ML estimates for possibly hypothetical materials (not calculations)

Within ML-r2SCAN with HSE06 band edges, 3C-SiC(001) with a SnP₃ overlayer (remark: this method failed a lab check) is found to have a Schottky barrier height for electrons of 0.06 eV. the interface of MgS with In₀.₁₈₇₅Al₀.₈₁₂₅As₀.₃₁₂₅P₀.₆₈₇₅, coherently strained to (001)-oriented GaAs was studied in ML-HSE06 with spin–orbit coupling (remark: this method failed a lab check), where its conduction-band edge of In₀.₁₈₇₅Al₀.₈₁₂₅As₀.₃₁₂₅P₀.₆₈₇₅ above that of MgS equals -0.42 eV. Within ML-r2SCAN+rVV10, Sr₉Y₄S₁₅ (space group R3m, #160) (remark: without LO-TO splitting) is found to have a highest optical phonon frequency at Γ of 320 cm-1. Within ML-HSE06 with spin–orbit coupling, the interface of In₀.₀₆₂₅Al₀.₀₆₂₅Ga₀.₈₇₅Sb with In₀.₁₈₇₅Al₀.₈₁₂₅As₀.₁₈₇₅Sb₀.₈₁₂₅, coherently strained to (110)-oriented GaSb (remark: this method failed a lab check) is found to have a conduction-band edge of In₀.₁₈₇₅Al₀.₈₁₂₅As₀.₁₈₇₅Sb₀.₈₁₂₅ above that of In₀.₀₆₂₅Al₀.₀₆₂₅Ga₀.₈₇₅Sb of 0.41 eV. MnF4 (space group C2/c) was studied in ML-r2SCAN+U, where its predicted band gap Eg equals 2.15 eV. Within ML-r2SCAN with HSE06 band edges, AlN(0001) with a ZrH overlayer (remark: this method failed a lab check) is found to have a Schottky barrier height for electrons of 1.87 eV. Within ML-r2SCAN, CsLaS₂ (space group C2/m, #12) is found to have a shear modulus μ of 19.2 GPa. Within ML-r2SCAN+D3, amorphous gallium-germanium-arsenic-sulfur (10 at.% Ga, 14 at.% Ge, 28 at.% As and 48 at.% S) (remark: a learned potential made the glass) is found to have an E_form of -0.24 eV atom⁻¹. Within ML-r2SCAN+rVV10, AgBi₃ (space group R3̄m, #166) is found to have a bulk modulus B of 60 GPa. Within ML-r2SCAN, the LuRu/HfO₂ interface (remark: a learned potential made the glass) is found to have an unrelaxed W_sep of 3.56 J m-2. LiGaGe₂Se₆ (space group Cc, #9) was studied in ML-r2SCAN, where its effective mass of a hole (m*h) equals 1.72 mₑ. In0.3125Al0.6875As0.3125P0.6875/GaAs on GaAs(001) was studied in ML-HSE06 with spin–orbit coupling (remark: this method failed a lab check), where its conduction-band edge of GaAs above that of In₀.₃₁₂₅Al₀.₆₈₇₅As₀.₃₁₂₅P₀.₆₈₇₅ equals -0.08 eV. Within ML-r2SCAN+rVV10 with HSE06 band edges, a film of Re(0001) [P6₃/mmc] on KCl(100) [Fm3̄m] (remark: this method failed a lab check) is found to have a Schottky barrier height for electrons of 2.25 eV. Within ML-r2SCAN+rVV10, ordered Sn₂.₅Ge₂.₅Te₄ (space group Pmm2, #25) is found to have a predicted band gap Eg of 0.00 eV. Within ML-r2SCAN, DyIr₄In₄ (space group P6₃/mmc, #194) is found to have an electrical resistivity at 300 K of 25.8 uOhm cm. Within ML-r2SCAN, rhodium dissolved at low concentration in gold is found to have a solution energy referenced to the solute's elemental chemical potential of 0.53 eV. V_S in Mg₂GeS₄ (space group Pnma, #62) (optimal growth conditions for forming the defect) was studied in ML-r2SCAN with HSE06 band edges (remark: further charges may be stable), where its defect formation energy E^f for a mid-gap Fermi level equals 1.47 eV. In₂AsP(001) with an YGe overlayer was studied in ML-r2SCAN with HSE06 band edges (remark: this method failed a lab check), where its Schottky barrier height for electrons equals -0.28 eV. Ba₃GeO (space group Imma, #74) was studied in ML-GW (G0W0 from HSE06), where its predicted band gap Eg equals 0.54 eV. MgCoO₂ (001) (space group P2₁/m, #11) was studied in ML-r2SCAN, where its E_ads(O) from r2SCAN equals 2.26 eV. Within ML-r2SCAN with HSE06 band edges, K_Se in Ba₃Hf₂Se₇ (space group I4/mmm, #139) (optimal growth conditions for forming the defect) (remark: further charges may be stable) is found to have a defect formation energy E^f for a mid-gap Fermi level of 0.41 eV. H_C in C₇H₈N₆O₂S (space group P1̄, #2) (optimal growth conditions for forming the defect) was studied in ML-r2SCAN+rVV10 with HSE06 band edges (remark: further charges may be stable), where its defect formation energy E^f for a mid-gap Fermi level equals 1.20 eV. Within ML-r2SCAN+rVV10 with HSE06 band edges, a film of ZrSi(010) [Cmcm] on BN(0001) [P6₃/mmc] (remark: this method failed a lab check) is found to have a Schottky barrier height for electrons of 2.82 eV. RbTaS3 (space group Cmc21) was studied in ML-r2SCAN+rVV10, where its heat of formation equals -1.34 eV atom⁻¹. Within ML-r2SCAN, Hf3Ga6Bi2B5 (space group C2) is found to have a predicted band gap Eg of 0.00 eV. A neutral Al vacancy in Mg3W2Al18 (space group Fd-3m) (Al-rich) was studied in ML-r2SCAN, where its formation energy E_f equals 0.84 eV. Within ML-r2SCAN, Co₆Si₂Ni₃Pd₄ (103) (space group I4/mmm, #139) is found to have a vacuum work function of 4.62 eV. Within ML-r2SCAN+rVV10, the (0001) surface of Ag2Al3 (space group P-3m1) is found to have a specific surface energy of 1.03 J m-2. InGaAs₂(110) with a Ti₃SiC₂ overlayer was studied in ML-r2SCAN, where its specific interfacial energy equals -0.70 J m-2. C₁₈H₂₀In₂NiO₄ (space group P1̄, #2) was studied in ML-r2SCAN+rVV10, where its electron effective mass m* equals 7.1 mₑ. Within ML-r2SCAN, Sr2BiTaO6 (space group R-3) (remark: without LO-TO splitting) is found to have a highest optical phonon frequency at Γ of 777 cm-1. Within ML-r2SCAN, FePt₁₂Zn₃ (space group P3m1, #156) is found to have an unscreened plasma frequency of 4.43 eV.